Calculated results with some random noise added

Formula & Symmetry & System & Method & (+/0) level relative to the valence band maximum [eV] \\
\hline
theta-aluminum oxide & - & aluminum–oxygen divacancy (V$_{\mathrm{Al}}$–V$_{\mathrm{O}}$) & approximate HSE06 & 0.77 \\
polar orthorhombic hafnia & #29 & N–Sc complex (N$_{\mathrm{O}}$–Sc$_{\mathrm{Hf}}$) & approximate HSE06 & 2.2 \\